Calculated results with some random noise added

diamond cubic Si (Fd-3m), interstitial C; approximate HSE06 hybrid DFT; (+/0) thermodynamic transition level above the valence band edge 0.28 eV